# ML estimates (not first-principles results)

Task: estimate the ML-r2SCAN+rVV10 result for Al2TiO5 (Cc) (at 300 K).
Answer: isotopically pure lattice thermal conductivity 12 W/(m K)

Task: estimate the ML-r2SCAN+rVV10 result for ZnGe2P2 (P1, no. 1) (temperature: 300).
Answer: mean lattice thermal conductivity with one isotope of each element at 300 K by the Boltzmann equation in r2SCAN 21 W/(m K)

Task: estimate the ML-r2SCAN meta-GGA result for Dy2ZrS5 (Pnma, no. 62).
Answer: mean lattice thermal conductivity with one isotope of each element at 300 K by the Boltzmann equation in r2SCAN 3.2 W/(m K)

Task: estimate the ML-r2SCAN meta-GGA result for NdPaO4 (Fd-3m, no. 227).
Answer: mean lattice thermal conductivity with one isotope of each element at 300 K by the Boltzmann equation in r2SCAN 8 W/(m K)

Q: What does ML-r2SCAN meta-GGA give for Mn2GeS4 (I-42m)?
A: The mean lattice thermal conductivity with one isotope of each element at 300 K by the Boltzmann equation in r2SCAN is 6 W/(m K).

Task: estimate the ML-r2SCAN+U result for Sc2NiO4 (P4_2/ncm, no. 138) (at a temperature of 300 K).
Answer: isotopically pure lattice thermal conductivity 17 W/(m K)

Q: What does ML-r2SCAN meta-GGA give for MgIn2O4 (Fd-3m) (at 300 K)?
A: The isotopically pure lattice thermal conductivity is 24 W/(m K).

Q: What does ML-r2SCAN+rVV10 give for Cs2P2Se6 (Immm) (at 300 K)?
A: The isotopically pure lattice thermal conductivity is 0.5 W/(m K).

Q: What does ML-r2SCAN meta-GGA give for HgZnO2 (C2/c) (temperature: 300)?
A: The mean lattice thermal conductivity with one isotope of each element at 300 K by the Boltzmann equation in r2SCAN is 6 W/(m K).

Q: What does ML-r2SCAN meta-GGA give for Ca2HgO2(O2) (R-3m, no. 166) (temperature: 300)?
A: The mean lattice thermal conductivity with one isotope of each element at 300 K by the Boltzmann equation in r2SCAN is 8 W/(m K).

Q: What does ML-r2SCAN meta-GGA give for PbB5O7F3 (Cmc2_1, no. 36) (at a temperature of 300 K)?
A: The isotopically pure lattice thermal conductivity is 1.4 W/(m K).

Task: estimate the ML-r2SCAN meta-GGA result for Rb8Mg4ZnF18 (Cmcm, no. 63) (at a temperature of 300 K).
Answer: isotopically pure lattice thermal conductivity 1.3 W/(m K)

Task: estimate the ML-r2SCAN meta-GGA result for Sr3YN3 (C2/m, no. 12) (at a temperature of 300 K).
Answer: isotopically pure lattice thermal conductivity 2.6 W/(m K)

Q: What does ML-r2SCAN+rVV10 give for SP7 (P6_3mc, no. 186) (at a temperature of 300 K)?
A: The isotopically pure lattice thermal conductivity is 11 W/(m K).

Task: estimate the ML-r2SCAN meta-GGA result for Ra6SrSn4O14 (C2/m, no. 12) (at a temperature of 300 K).
Answer: isotopically pure lattice thermal conductivity 1.9 W/(m K)

Q: What does ML-r2SCAN meta-GGA give for WSeO6 (P3121) (at 300 K)?
A: The isotopically pure lattice thermal conductivity is 7 W/(m K).